compound & space group & case & method & remark & result \\
\hline
monoclinic Mn2Cr3O12 & P2_1/c & - & ML-r2SCAN+U & - & predicted electronic band gap 1.3 eV \\
a-Ta0.7Zn0.3O2.05 on 1L WSe2 & - & - & ML-r2SCAN with hybrid band edges & a learned potential made the glass; this method failed a lab check & conduction-edge offset (Ta0.7Zn0.3O2.05 minus WSe2) 0.7 eV \\
orthorhombic In2Fe3CuRhS10 & P222 & - & ML-r2SCAN+rVV10 & - & heat of formation -0.5 eV/atom \\
trigonal MgZn7O8 & P3m1 & N_O center & ML-HSE06 & further charges may be stable & acceptor level (0/−) above Ev 1.5 eV \\
monoclinic Bi3O4Cl & C2 & - & ML-r²SCAN & - & predicted electronic band gap 2.9 eV \\
F-43m ZnS(100) on P63/mmc CuScO2(11-20) & - & - & ML-r2SCAN+rVV10 & this method failed a lab check & work per unit area to separate the interface into two free surfaces 1.2 J/m^2 \\
monoclinic BaYMgTaO6 (011) & Pc & - & ML-r²SCAN & - & surface energy γ 1.3 J/m^2 \\
Zn2CdTe2S & Cmc21 & (100) surface & ML-r2SCAN+rVV10 & - & ionization potential 5.8 eV \\